Estimated by a model fitted to DFT

estimated HSE06 predicts that the nearest-neighbour pair of Co at an interstitial site and an extra C atom between lattice sites in diamond-cubic Ge in Fd-3m (remark: shallow levels aren't counted) has a ε(+1/0) above the valence band maximum of 0.35 eV.

surrogate HSE06 gives an In_Zr substitution paired with La substituting for Hf in Hf0.5Zr0.5O2 in hafnia's polar orthorhombic form, with Hf and Zr in alternate (001) planes (remark: shallow levels aren't counted) a +2/+1 charge-state transition energy above the VBM of 0.4 eV.